Machine-learning estimates, not calculations

Compound & Functional & Remark & Work of interfacial separation [J m⁻²] \\
\hline
P63/mmc TiSe(10-10) on R-3c Ti2O3(11-20) & ML-r2SCAN+rVV10 & - & 1 \\
SrBi2O4(100) [C2/m] on BaCeO3(001) [Pnma] & ML-r2SCAN+rVV10 & - & 0.52 \\
InGaO3(11-20) [P6_3/mmc] on KMnF3(100) [Pm-3m] & ML-r2SCAN+rVV10 & - & 1.45 \\
ScB2(11-20) [P6/mmm] on TiSi2(010) [Cmcm] & ML-r2SCAN+rVV10 & - & 3.46 \\
Zn2V2O7(021) [C2/m] on Mg2Si(110) [Fm-3m] & ML-r2SCAN+rVV10 & - & 1.62 \\
Im-3m W(110) on F-43m GaAs(110) & ML-r2SCAN+rVV10 & this method failed a lab check: work of separation & 2.8 \\
ZrW2(110) [Fd-3m] on Ca3SiO(100) [Pnma] & ML-r2SCAN+rVV10 & this method failed a lab check: work of separation & 1.84 \\
GaSe(0001) [P-6m2] on SeO2(100) [P4_2/mbc] & ML-r2SCAN+rVV10 & - & 0.18 \\
CrO2(110) [P4_2/mnm] on NbAs(103) [I4_1md] & ML-r2SCAN+rVV10 & - & 1.46 \\
TiTc(110) [Pm-3m] on Cu2CdSiSe4(010) [Pmn2_1] & ML-r2SCAN+rVV10 & this method failed a lab check: work of separation & 2.08 \\
MgCu2(111) [Fd-3m] on Pm(0001) [P6_3/mmc] & ML-r2SCAN+rVV10 & - & 2.76 \\
FeAl3Si2(100) [Pbcn] on NbN(100) [Fm-3m] & ML-r2SCAN+rVV10 & - & 1.77 \\